Estimates, from a fitted model

ML-estimated elastic constant C11 [GPa]:
Mo0.15V0.85: 258
Te0.92Zr0.08: 52
Ca2Sr6Cu2Ru4O19: 209
Pm-3m Zr1.25Ni0.75: 161
Ni4Pt: 276
Sr3MgAs2O9: 165
Pr3Ni29Si4B10: 281
Mg3B4W2Au: 297